Estimates for ideal, clean interfaces

Calculations on P42/mnm MoO2(101) on R-3m AgScO2(0001) with ML-estimated r2SCAN+rVV10 (remark: this method failed a lab check: work of separation) yield a work of separation of 1.21 J/m².

Calculations on a cubic MgPd(111)/hexagonal Nd(0001) junction with ML-estimated r2SCAN+rVV10 yield a work of separation of 2.6 J/m².

With ML-estimated r2SCAN+rVV10, we obtain for an orthorhombic LaYO3(100)/orthorhombic BiInO3(010) junction a work of separation of 2.16 J/m².

Calculations on a trigonal Co2AlSi2(01-11)/cubic NaBr(100) junction with ML-estimated r2SCAN+rVV10 (remark: this method failed a lab check: work of separation) yield a work of separation of 0.31 J/m².

With ML-estimated r2SCAN+rVV10, we obtain for a cubic TiNiSn(110)/tetragonal CaHBr(001) junction a work of separation of 0.27 J/m².

With ML-estimated r2SCAN+rVV10, we obtain for an orthorhombic V6Si5(110)/cubic Li(110) junction a work of separation of 2.18 J/m².

Calculations on a hexagonal Ti5Si3(10-10)/monoclinic MgWO4(110) junction with ML-estimated r2SCAN+rVV10 (remark: this method failed a lab check: work of separation) yield a work of separation of 2.84 J/m².

With ML-estimated r2SCAN+rVV10, we obtain for Pt(001) on VN(110) (rock salt structure) (remark: this method has passed no lab check, and failed one on pairs that react) a work of separation of 3.53 J/m².

Calculations on W(110) in contact with V-terminated V3Si(111) with ML-estimated r2SCAN+rVV10 (remark: this method has passed no lab check, and failed one on pairs that react) yield a work of separation of 5.07 J/m².

Calculations on a monoclinic TaTe2(20-1)/hexagonal Sm(0001) junction with ML-estimated r2SCAN+rVV10 yield a work of separation of 1.97 J/m².

With ML-estimated r2SCAN+rVV10, we obtain for P63mc MoN(10-11) on I4/mmm TaNi2(110) a work of separation of 3.9 J/m².

Calculations on Ni(001) in contact with BeAl2O4(101) with ML-estimated r2SCAN+rVV10 (remark: this method failed a lab check: a work of adhesion's change between two substrates) yield a work of separation of 1.58 J/m².